# A fitted model's guesses (not simulated directly)

[ML-DFT (r2SCAN)] VTa₂O₇ in P1̄: FM stabilisation energy against the most favourable competing order = -1 meV per magnetic atom